# A fitted model's guesses for known or invented materials

According to ML-DFT-r2SCAN, the (0 0 1) facet of ZnCu5I (P4/mmm, no. 123) has an E_vac − EF of 4.5 eV.
According to ML-r²SCAN+rVV10 with HSE06 band edges, the CaWO4(001)–Mg(0001) interface has a Schottky barrier to the conduction band of 0.6 eV.
At the ML-r²SCAN+rVV10 level, ScGaTe3 (Pnma, no. 62) (temperature: 300 K) shows an isotopically pure lattice thermal conductivity of 3.0 W/(m K).
At the ML-DFT-r2SCAN level, the (114) surface of SrNiPdAs2 (I4/mmm) shows a surface energy of 0.8 J/m2.
At the ML-r²SCAN with HSE06 band edges level, a Ti2N contact on AlAs(001) (remark: this method failed a lab check) shows a Schottky barrier to the conduction band of 0.9 eV.
At the ML-r²SCAN+rVV10 level, BiGeTe3 (C2/m, no. 12) shows a predicted band gap of 0.1 eV.
According to ML-DFT-HSE06, Cs4VO5 (P21/m) has a predicted band gap of 2.2 eV.
According to ML-DD-RSH-CAM, O vacancy in SrNb2O4 (Pbcm) (remark: further charges may be stable) has a (+/0) defect level above the top of the valence band of 0.2 eV.
According to ML-DFT-r2SCAN, the neutral Y vacancy in Y2NiRuSn2 (Pmc2_1, no. 26) (under yttrium-rich conditions) has a formation energy E_f of 3.4 eV.
At the ML-r²SCAN+rVV10 level, Ca11AlSb9 (Iba2) shows a me* of 1.6 m_e.
At the ML-DFT-r2SCAN level, Mg4Fe5Si2Pd7 (R-3m) shows a bulk elastic modulus of 132 GPa.
At the ML-r²SCAN+rVV10 level, the cubic BP(110)/cubic SiC2N4(110) interface (remark: this method failed a lab check) shows an interfacial work of separation of 0.7 J/m2.